ML estimates for materials that may not exist:

* Y5Si3 contact to β-Ga2O3(100): ML-r2SCAN interface energy -4.22 J/m²